{"formula": "RaSrZr₂Cu₇O₁₃", "sg": "C2/m", "case": "at T = 300 K", "xc": "ML-DFT (r2SCAN)", "monoisotopic lattice thermal conductivity [W/(m K)]": 3.3}
{"formula": "Sr₃Ga₂O₆", "sg": "I4/mmm", "case": "at T = 300 K", "xc": "ML-DFT (r2SCAN)", "monoisotopic lattice thermal conductivity [W/(m K)]": 5.6}
{"formula": "ordered Ba₄.₅Sr₄.₅In₃BiS₁₂", "sg": "Cmm2", "xc": "ML-DFT (r2SCAN)", "isotopically pure average lattice thermal conductivity at 300 K (r2SCAN, BTE) [W/(m K)]": 1.35}
{"formula": "Ba₆PdSe₅", "sg": "C2/m", "case": "at T = 300 K", "xc": "ML-r²SCAN+rVV10", "monoisotopic lattice thermal conductivity [W/(m K)]": 4.6}
{"formula": "Na₂VCu₄SnO₈", "sg": "P-1", "case": "temperature: 300", "xc": "ML-DFT (r2SCAN)", "isotopically pure average lattice thermal conductivity at 300 K (r2SCAN, BTE) [W/(m K)]": 5.1}
{"formula": "Ca₂AcNbN₄", "sg": "Pmn2₁", "case": "at T = 300 K", "xc": "ML-DFT (r2SCAN)", "monoisotopic lattice thermal conductivity [W/(m K)]": 8.0}
{"formula": "Na₃ZnSiSbP₂", "sg": "P-1", "case": "at T = 300 K", "xc": "ML-r²SCAN+rVV10", "monoisotopic lattice thermal conductivity [W/(m K)]": 1.13}
{"formula": "K₄BN₂Cl", "sg": "P6₃/mmc", "case": "temperature: 300", "xc": "ML-r²SCAN+rVV10", "isotopically pure average lattice thermal conductivity at 300 K (r2SCAN, BTE) [W/(m K)]": 1.55}
{"formula": "Mn₃AlAs₃", "sg": "C2", "case": "temperature: 300", "xc": "ML-DFT (r2SCAN)", "isotopically pure average lattice thermal conductivity at 300 K (r2SCAN, BTE) [W/(m K)]": 3.3}
{"formula": "Si₂O(BO₃)₂", "sg": "Pnn2", "case": "at T = 300 K", "xc": "ML-r²SCAN+rVV10", "monoisotopic lattice thermal conductivity [W/(m K)]": 2.60}
{"formula": "AsNb3O8", "sg": "P21/c", "case": "at 300 K", "xc": "ML-DFT (r2SCAN)", "monoisotopic lattice thermal conductivity [W/(m K)]": 2.92}
{"formula": "AgCuIn2S4", "sg": "I-4", "xc": "ML-r²SCAN+rVV10", "isotopically pure average lattice thermal conductivity at 300 K (r2SCAN, BTE) [W/(m K)]": 2.20}